Estimates from a network trained on simulations for materials that may not exist (not calculations)

Within ML-r²SCAN+U+rVV10, PuBaBr6 (R-3) (at 300 K) is found to have an isotopically pure lattice thermal conductivity of 0.55 W/(m·K).
PrLiS2 (Pmn21) (at 300 K) was studied in ML-r2SCAN meta-GGA, where its isotopically pure lattice thermal conductivity equals 2.72 W/(m·K).
Within ML-r2SCAN meta-GGA, CdGa2O4 (Pnma) is found to have a directionally averaged lattice thermal conductivity κl at 300 K for a monoisotopic composition (Peierls–Boltzmann equation, r2SCAN) of 5.7 W/(m·K).
Within ML-r²SCAN+rVV10, Cs2ZrSe3 (C2/m) is found to have a directionally averaged lattice thermal conductivity κl at 300 K for a monoisotopic composition (Peierls–Boltzmann equation, r2SCAN) of 0.54 W/(m·K).